Properties predicted by machine learning (not first-principles results):

| crystal | theory | remark | result |
|---|---|---|---|
| amorphous As63Al29Y8 oxide | ML-HSE06 | a learned potential made the glass | estimated gap with tail states 4.75 eV |
| a-Ge29Sb13Te47S11 (at.%) | ML-r2SCAN+D3 | a learned potential made the glass | estimated gap without tail states 1.06 eV |
| a-La0.5Si0.34Y0.16O1.48N0.13 | ML-r2SCAN | a learned potential made the glass | estimated gap with tail states 3.74 eV |
| a-Si9Sb9Te66S16 (at.%) | ML-r2SCAN+D3 | a learned potential made the glass | estimated gap without tail states 1.07 eV |
| a-V22Ga4As22Se52 (at.%) | ML-HSE06 | a learned potential made the glass | estimated gap without tail states 2.15 eV |
| a-Ga7Si11Sb29Se10S43 (at.%) | ML-HSE06 | a learned potential made the glass | estimated gap without tail states 2.10 eV |
| amorphous As47Ge6Se47 | ML-HSE06 | a learned potential made the glass | estimated gap without tail states 2.08 eV |
| a-Ga13Si13Te74 (at.%) | ML-r2SCAN+D3 | a learned potential made the glass | estimated gap without tail states 1.06 eV |